{"formula": "La6Al3InS15", "sg": "R3", "xc": "ML-r²SCAN", "ε(0)": 20}
{"formula": "CaCdPH", "sg": "P6_3mc", "xc": "ML-r²SCAN", "ε(0)": 17}
{"formula": "Ba2InNbO6", "sg": "C2/m", "xc": "ML-r²SCAN+rVV10", "ε(0)": 30}
{"formula": "Na3TlO2", "sg": "Pnma", "xc": "ML-r²SCAN", "ε(0)": 11}
{"formula": "YbGaO3", "sg": "Pnma", "xc": "ML-PBEsol", "ε(0)": 20}
{"formula": "BeGa2Te4", "sg": "P4/mmm", "xc": "ML-r²SCANh", "ε(0)": 11}
{"formula": "AgMg2AlSe4", "sg": "I-42m", "xc": "ML-r²SCAN and r²SCAN+rVV10", "ε(0)": 7}
{"formula": "Cs3Rb3Re2O10", "sg": "P2_12_12_1", "xc": "ML-r²SCAN", "ε(0)": 8}
{"formula": "SrZnCuF6", "sg": "P312", "xc": "ML-r²SCAN+U and HSE06", "ε(0)": 7}
{"formula": "ZnCoGeO4", "sg": "Pnma", "xc": "ML-r²SCAN+U and PBEsol+U", "ε(0)": 10}
{"formula": "K3La2AcSe6", "sg": "C2/m", "xc": "ML-r²SCAN and r²SCAN+rVV10", "ε(0)": 11}
{"formula": "Ba4Mn2V2FeO13", "sg": "Immm", "xc": "ML-r²SCAN+U and HSE06", "ε(0)": 33}
{"formula": "lithiophilite (LiMnPO4)", "xc": "ML-r²SCAN+U, with HSE06's ε∞", "ε(0)": 10}
{"formula": "BeAl2Ge3O10", "sg": "R-3c", "xc": "ML-r²SCAN", "ε(0)": 9}
{"formula": "CsRb2Sc3Pd6O17", "sg": "P1", "xc": "ML-r²SCAN+U and HSE06", "ε(0)": 10}
{"formula": "RbTl2Hg3Se3", "sg": "P-1", "xc": "ML-r²SCAN", "ε(0)": 23}
{"formula": "CaZn31O16S16", "sg": "C2", "xc": "ML-r²SCANh", "ε(0)": 9}
{"formula": "Tl2CdI4", "sg": "P2_1/m", "xc": "ML-r²SCAN and r²SCAN+rVV10", "ε(0)": 15}
{"formula": "DyWO4Cl", "sg": "P21/c", "xc": "ML-r²SCAN", "ε(0)": 10}
{"formula": "KSi2O4(OH)", "sg": "C2/m", "xc": "ML-r²SCAN and HSE06", "ε(0)": 5.2}
{"formula": "Sr3SeO6", "sg": "Cc", "xc": "ML-r²SCAN", "ε(0)": 13}
{"formula": "LiZrFeSe2S2", "sg": "Cm", "xc": "ML-r²SCAN and PBEsol+U", "ε(0)": 30}
{"formula": "CoSbSe3", "sg": "Pnma", "xc": "ML-r²SCAN+rVV10 and PBEsol+U", "ε(0)": 43}
{"formula": "NaCdSb", "sg": "Pnma", "xc": "ML-r²SCAN and r²SCAN+rVV10", "ε(0)": 22}